## Co4EuIn2Pr (space group Amm2)
ML-r2SCAN results
second-order elastic constant C11: 116 GPa

## La5ScZn4 (space group P4/mmm)
ML-r2SCAN results
second-order elastic constant C11: 64 GPa

## Sr4Ta3Au (space group P4/mmm)
ML-r2SCAN results
second-order elastic constant C11: 69 GPa

## ZrTiCu2Pt2 (space group I4/mcm)
ML-r2SCAN results
second-order elastic constant C11: 258 GPa

## As4CrFe3La2 (space group P-4m2)
ML-r2SCAN results
second-order elastic constant C11: 149 GPa

## LiCa3Tl3Sn6S17 (space group Pmmn)
ML-r2SCAN+rVV10 results
second-order elastic constant C11: 61 GPa

## H2La4PS (space group P2/m)
ML-r2SCAN results
second-order elastic constant C11: 109 GPa

## Ga2Si3Y2 (space group Cmcm)
ML-r2SCAN results
second-order elastic constant C11: 137 GPa

## ErIn3O8 (space group P63mc)
ML-r2SCAN+U and HSE06 results
second-order elastic constant C11: 234 GPa

## Ba6Bi3SbTe2 (space group C2/m)
ML-r2SCAN+rVV10 results
second-order elastic constant C11: 56 GPa

## Al4Ir2NbTi (space group Amm2)
ML-r2SCAN results
second-order elastic constant C11: 283 GPa

## AgCrSm (space group P-62m)
ML-r2SCAN results
second-order elastic constant C11: 109 GPa

## As3CuO12Th2 (space group C2/c)
ML-r2SCAN results
second-order elastic constant C11: 177 GPa

## SnTi (space group P63/mmc)
ML-r2SCAN results
second-order elastic constant C11: 136 GPa

## Ba3SrZn2 (space group P4mm)
ML-r2SCAN results
second-order elastic constant C11: 32 GPa

## Al2Mo3V3 (space group R32)
ML-r2SCAN results
second-order elastic constant C11: 335 GPa

## Ge2NbTc4 (space group P42/mnm)
ML-r2SCAN results
second-order elastic constant C11: 340 GPa

## B2Mo2W2Zr (space group Immm)
ML-r2SCAN results
second-order elastic constant C11: 470 GPa

## ScAlN2 (space group Pna21)
ML-r2SCAN results
second-order elastic constant C11: 269 GPa

## La2CePdPt3 (space group P4/mmm)
ML-r2SCAN results
second-order elastic constant C11: 131 GPa

## RaPbInMoO6 (space group C2/c)
ML-r2SCAN+U results
second-order elastic constant C11: 204 GPa

## Al10Cu3La12V3W (space group Cm)
ML-r2SCAN results
second-order elastic constant C11: 94 GPa

## Zr2VRe (space group Fm-3m)
ML-r2SCAN results
second-order elastic constant C11: 229 GPa

## O4RhW (space group P2/c)
ML-r2SCAN+U results
second-order elastic constant C11: 302 GPa